Mn6Ti8O25 (space group Pm-3m) by ML-r2SCAN meta-GGA => εs 35.9
orthorhombic Ba₂GeSe₄ (space group #40), Ge monovacancy by ML-r²SCAN+rVV10 with HSE06 band edges (remark: further charges may be stable) => E(+/0) - E_VBM 1.21 eV
orthorhombic ordered Ti₂.₅Hf₀.₅N₂ (space group #38), (010)-oriented surface by ML-r2SCAN meta-GGA => surface formation energy 2.50 J m⁻²
CuZn(110)/LiNbO₃(112̄0) (lithium niobate type) interface by ML-r²SCAN+rVV10 with HSE06 band edges => n-type barrier height 0.75 eV
orthorhombic KAsF₃ (space group #44) by ML-r2SCAN meta-GGA => mh* 1.60 m₀
Sb(0001)/AlN(101̄0) (wurtzite type) interface by ML-r²SCAN+rVV10 with HSE06 band edges => n-type barrier height 3.17 eV
monoclinic Ca₁₀H₂SeN₅ (space group #8), Nᵢ diffusion, ion charge: 2, path: the easiest by ML-r²SCAN on a learned potential's paths => migration energy 0.97 eV
NbCoB2 (space group Pnma) by ML-GGA-PBEsol => G-modulus 186 GPa
tetragonal CaRh₂Ge₂ (space group #139), (001)-oriented surface by ML-r2SCAN meta-GGA => surface formation energy 1.07 J m⁻²
Cs2SiO2H2 (space group Pnma) by ML-r2SCAN meta-GGA => predicted band-gap energy 4.74 eV
trigonal Be₃TeSe₂ (space group #156) by ML-r²SCAN+rVV10 => G-modulus 51 GPa
monoclinic Cu₂AgSbIr₄O₁₄ (space group #12) by ML-r2SCAN meta-GGA => bulk modulus B 173 GPa
amorphous Si53B43P4 oxide by ML-r²SCAN with HSE06's shift (remark: a learned potential made the glass; this method failed a lab check) => predicted Tauc gap 8.18 eV
amorphous Sb56Mg44 oxide by ML-r2SCAN meta-GGA (remark: a learned potential made the glass) => formation energy -2.25 eV/atom
Ba2Nb2SbS6 (space group P21/m) by ML-r2SCAN meta-GGA => G-modulus 27.4 GPa
monoclinic Y₂Si₂O₇ (space group #11), Al dopant on a Si site by ML-HSE06 hybrid DFT (remark: further charges may be stable) => E(0/-) - E_VBM 1.01 eV
orthorhombic SrAu₄In₆ (space group #44) by ML-r2SCAN meta-GGA => unscreened plasma frequency 4.81 eV
1L-Bi₂Se₃ on a Cu(110) electrode by ML-r²SCAN+rVV10 with HSE06 band edges (remark: this method failed a lab check) => n-type barrier height -0.81 eV
amorphous Mo66Si34 oxynitride with 65% N by ML-r²SCAN+rVV10 (remark: a learned potential made the glass) => formation energy -1.35 eV/atom
Fm-3m Ni(110) on Fm-3m LiH(100) by ML-r²SCAN+rVV10 (remark: this method failed a lab check) => separation work 1.91 J m⁻²
R-3 ScCl3(0001) on P-3m1 CaMg2As2(0001) by ML-r²SCAN+rVV10 with HSE06 band edges => valence-band edge of ScCl₃ above that of CaMg₂As₂ -4.51 eV
Mn4B7Sb2BrO17 (space group F-43c) by ML-r2SCAN meta-GGA (remark: without LO-TO splitting) => top zone-centre optical mode 1228 cm-1
BaTi2O5 (space group Pnma), Zn on Ti's site by ML-DD-RSH-CAM (remark: further charges may be stable) => E(0/-) - E_VBM 2.36 eV
Ba4Sn3PtO12 (space group C2/m) by ML-HSE06 with spin-orbit coupling => predicted band-gap energy 3.14 eV